compound & space group & theory & estimated band gap E$_g$ [eV] \\
\hline
Ba$_3$Li$_9$CeRe$_2$N$_{11}$ & Fmmm & ML-G0W0 with spin-orbit coupling & 2.46 \\
La$_5$Bi$_3$Al$_8$O$_{24}$ & R3 & ML-HSE06 & 4.59 \\